Machine-learning estimates, not calculations

With estimated HSE06, we obtain for the Si_Hf-Na_i pair in monoclinic HfO2 (remark: shallow levels aren't counted) a E_C − ε(+1/0) of 1.18 eV.